Estimates, from a fitted model

ML-estimated band gap [eV]
Ge₀.₈S₂Si₀.₂ | 3.37
Si₀.₅₇Sn₀.₄₃O₂ | 5.13
LuV0.96Si0.04O4 | 3.75
InCrY₂O₆ | 2.86
Sr4Sb3Se8F | 1.32
Cd₂AsH₁₂C₄Cl₅ | 4.24
Cs₁.₇Rb₀.₃SnBr₆ | 3.03
Zr₄La₄CaO₁₅ | 5.18
Ta₃BaGe₂O₁₂ | 3.98
MnSe₁.₃S₀.₇ | 1.59
BeS₄B₂ | 3.55
Ca₅GdO₁₄PrSe₂ | 4.27
HfGeO₃ | 3.39
Ba₄Sb₃O₈Cl | 3.20
CdH₂S₂ | 3.64
KGe2P3 | 1.47
Mg0.3Ni0.7IrSO | 0.66
AgInSr₄Se₆ | 2.21
Gd₄FeIn₂S₁₀ | 1.53
Sr₆Al₃.₆₈B₁₄C₀.₃₂O₃₃ | 5.90
Eu₀.₈Ba₀.₂Cr₂O₄ | 1.75
BaZn₀.₉₅Mg₀.₀₅SO | 3.83
Ag₀.₀₆Ge₀.₉₄S₂ | 2.78
Zr₂.₈₆N₃.₇₃O₀.₂₇ | 1.96